Estimates, from a fitted model

Columns: ML-estimated heat conductivity [W/(m K)]; ML-estimated formation enthalpy [eV atom⁻¹]; ML-estimated Debye temperature Θ_D [K]
V4Te4P: 2.0 -0.60 250
LiCo2P2: 27 -0.65 440
Cu3TaS3.87Se0.13: 3.3 -0.71 260
Bi2Y2Yb (P-3m1, trigonal): 1.4 -0.9 190
NiN3: 15 0.50 490
LiBiCl4: 0.62 -1.4 180
TlSi2Fe: 7.3 -0.01 290
Ca2CeTaO6: 2.1 -3.5 440
Sr3Al2Sb4: 1.5 -0.8 220
Ba(GaTe2)2: 1.1 -0.9 170
ZnGeSb0.22As1.78: 5.1 -0.20 310
Rb2SnTeO6: 5.4 -1.8 450
Rb9Eu3Si12O32F2 (P-1, triclinic): 2.2 -3.1 350
CuAs2: 13 -0.07 300
In0.344Tm1.376As0.26S3: 0.8 -1.7 270
La2BaNiO5 (Immm, orthorhombic): 2.2 -3.0 330
Sr2LaGaAu4O11: 2.1 -1.7 300
MgGaNi: 40 -0.35 340
Ca0.52Sr0.48F2: 4.4 -4.2 420
CdAg2SnS4: 1.0 -0.43 200
Cs3Sb2I6Cl3: 0.28 -1.2 120
NaZnBe3F9: 2.5 -3.3 410
Si3PdBi4: 5.2 0.01 180
Y0.8Sb0.2PS4: 1.4 -1.0 260